Estimated by a model fitted to DFT

{"formula": "MgO", "sg": "Fm-3m", "case": "Co migration by the interstitial mechanism, rock-salt, charge +2", "xc": "surrogate r2SCAN meta-GGA", "migration barrier [eV]": 0.52}
{"formula": "wurtzite BeO", "case": "S substituting for O paired with Zr substituting for Be (S_O–Zr_Be)", "xc": "ML-estimated HSE06 hybrid DFT", "remark": "shallow levels aren't counted", "transition level (2-/4-) above Ev [eV]": 9.3}